Machine-learning estimates, not calculations

- HfZrO4 (Pc, no. 7), Co_{i}-La_{Zr}, ordered alloy phase: estimated hybrid DFT (HSE06) (remark: shallow levels aren't counted) transition level above valence band (0/-1) 4.32 eV
- Ge-I, Zn_{Ge}-Ga_{Ge}: ML-hybrid DFT (HSE06) (remark: shallow levels aren't counted) transition level above valence band (-1/-2) 0.27 eV